Estimates, from a fitted model

For each compound: ML-estimated coefficient of thermal conductivity [W/(m K)]; ML-estimated θ_D [kelvins]; ML-estimated enthalpy of formation [eV/atom]; ML-estimated fusion temperature [K]
cubic B2ZnO4 (Fd-3m, No. 227): 13 785 -2.5 1618
CsAg2Br3: 0.17 103 -1.0 623
monoclinic TmZn2CuO8 (P2/c, No. 13): 3.1 394 -1.5 1176
Rb2In3AgSe6: 0.59 160 -0.8 1056
RbCoSi3O8: 2.6 423 -2.7 1473
CsSe: 0.69 123 -1.1 890
Si0.94P0.06O2: 4.9 598 -3.1 1466
GdCuTeS: 1.2 230 -1.3 1499
BeP2Si: 65 657 -0.50 1990
Gd0.005Sr1.995P2O7: 1.7 431 -3.1 1696
Eu0.98Ca0.02Ge3Ni: 19 291 -0.56 1267
Mg2Ge0.7Si0.3: 3.9 498 -0.33 1350
EuAl4Te7: 0.9 184 -0.9 1216
KSmTe2O6: 1.2 257 -2.0 1242
Ti2AuRh: 13 259 -0.59 1753
AsS0.25Se0.75: 1.0 166 -0.14 589